Estimates, from a fitted model

Columns: ML-estimated band gap [eV]; ML-estimated formation enthalpy [eV/atom]
Tl2CoSe2, 0.80 -0.34
LiBe0.94Zn1.06GaO4, 5.01 -2.37
RbSbP2S6, 2.85 -0.59
Sr3Mg0.96Ca0.04Ta2O9, 4.49 -3.33
PrCdSn2SbO3, 1.01 -1.64
Cd0.03In0.97Te0.01As0.99, 0.50 -0.28
Cs2Mo0.2Te0.8Cl6, 2.34 -1.49
BaPrCl5, 6.55 -2.81